# Estimates from a network trained on simulations

ML-r2SCAN gives CaAu2ZnIn in I-4m2 a DOS at the Fermi level (SOC included) of 0.417 per eV per atom.
ML-r2SCAN gives Cu5Ni6Ag5Ge2Ru6 in Cmmm a DOS at the Fermi level (SOC included) of 0.614 per eV per atom.
ML-r2SCAN gives Ba3Mg2TaPb6Au12 in I-4m2 a DOS at the Fermi level (SOC included) of 0.400 per eV per atom.
ML-r2SCAN gives Ba6RuZn intermetallic in P-31c, #163 a DOS at the Fermi level (SOC included) of 0.79 per eV per atom.